Q: What does ML-r²SCAN+rVV10 with HSE06 band edges give for I41/amd yttrium disilicide (001) deposited on P63/m actinium bromide (10-10) (remark: this method failed a lab check)?
A: The φBn is 1.73 eV.

Task: estimate the ML-r²SCAN+rVV10 with HSE06 band edges result for Fd-3m HfW2(100) deposited on P42/mnm tin dioxide (100), lattice match 2 (remark: this method failed a lab check).
Answer: φBn -0.53 eV

Task: estimate the ML-r²SCAN+rVV10 with HSE06 band edges result for P63/mmc AuSn(10-11) deposited on P42/mnm zinc fluoride (110) (remark: this method failed a lab check).
Answer: φBn 1.22 eV

Q: What does ML-r²SCAN+rVV10 with HSE06 band edges give for P63/mmc vanadium aluminum carbide (0001) deposited on I4/mmm Ca4Bi2O(001) (remark: this method failed a lab check)?
A: The φBn is -0.02 eV.

Q: What does ML-r²SCAN+rVV10 with HSE06 band edges give for Fm-3m terbium arsenide (100) deposited on P63/mmc copper scandium oxide (11-20) (remark: this method failed a lab check; 4f levels left out)?
A: The φBn is 1.65 eV.

Task: estimate the ML-r²SCAN+rVV10 with HSE06 band edges result for Fm-3m palladium(111) deposited on P63/mmc SrAgP(0001) (remark: this method failed a lab check).
Answer: φBn 1.04 eV

Q: What does ML-r²SCAN+rVV10 with HSE06 band edges give for Pm-3m HfRu(110) deposited on P-3m1 CaZn2As2(0001) (remark: this method failed a lab check)?
A: The φBn is 0.60 eV.

Task: estimate the ML-r²SCAN+rVV10 with HSE06 band edges result for Pnma Cr3C2(100) on F-43m SiC(110) (remark: this method failed a lab check).
Answer: φBn 0.61 eV

Task: estimate the ML-r²SCAN+rVV10 with HSE06 band edges result for Pm-3m ScPd3(110) deposited on C2/c zinc metasilicate (100) (remark: this method failed a lab check).
Answer: φBn 1.39 eV

Q: What does ML-r²SCAN+rVV10 with HSE06 band edges give for P63/mmc palladium monotelluride (10-10) deposited on Pbam lead zirconate (001) (remark: this method failed a lab check)?
A: The φBn is 2.17 eV.

Q: What does ML-r²SCAN+rVV10 with HSE06 band edges give for Pm-3m NbIr3(111) deposited on R3c zinc metastannate (11-20) (remark: this method failed a lab check)?
A: The φBn is 0.31 eV.

Task: estimate the ML-r²SCAN+rVV10 with HSE06 band edges result for Fm-3m Th(111) on Cc Ga2Se3(010) (remark: this method failed a lab check).
Answer: φBn 0.61 eV